According to ML-r2SCAN+rVV10 shifted to the HSE06 gap, antimony phosphate (SbPO4) (#20) has an onset of direct absorption at 10 per μm of 5.7 eV.